Formula, Symmetry, Functional, Remark, Result
Li2Tl2PaSe4, "C2/m, No. 12", ML-r²SCAN+rVV10, -, shear modulus 15 GPa
Ac2Ti3PoCl2O10, "P63/mmc, No. 194", ML-r²SCAN, -, electronic permittivity 5.0
"LaZn(110) deposited on Cu2HgSiTe4(110), fit 3", -, ML-r²SCAN+rVV10 with HSE06 band edges, this method failed a lab check, electron barrier 0.2 eV
Ta2Cr, "Pbam, No. 55", ML-r²SCAN, -, predicted band gap 0.0 eV
Sc2Cu2Zn(100) surface, "Immm, No. 71", ML-r²SCAN+rVV10, -, work function 3.2 eV
Cr4C3, "Cmmm, No. 65", ML-r²SCAN, -, energy of formation 0.1 eV/atom
In0.1875Al0.8125As/In0.75Al0.25As0.3125P0.6875 on Ge(001), -, ML-HSE06+SOC, this method failed a lab check, hole barrier from the first layer into the second -0.1 eV
AuAl(100) surface, "P212121, No. 19", ML-r²SCAN, -, surface energy 1.0 J/m2
ScNbBC, Cmcm, ML-r²SCAN, -, shear modulus 140 GPa
amorphous Ta52Ge36Mo12 oxide, -, ML-r²SCAN with HSE06's shift, a learned potential made the glass; this method failed a lab check, predicted Tauc gap 4.4 eV
Ru2ZrZn(001) surface, "Pmmn, No. 59", ML-r²SCAN, -, adsorption energy of H by r2SCAN -0.7 eV
Nb(110) deposited on ThCu2P2(0001), -, ML-r²SCAN+rVV10 with HSE06 band edges, this method failed a lab check, electron barrier -0.1 eV
ScTiRh2SbTe(112) surface, "P-4m2, No. 115", ML-r²SCAN, -, ionization energy 4.0 eV
Ti3AlC2 on CdZnTe2(001), -, ML-r²SCAN with HSE06 band edges, this method failed a lab check, electron barrier 0.6 eV
melt-quenched amorphous 73.9Nb2O5–26.1TiO2 (mol%), -, ML-r²SCAN+rVV10, a learned potential made the glass, density 4.2 g/cm³
Mg2AlSbN4, Pmn21, ML-r²SCAN, -, energy of formation -0.8 eV/atom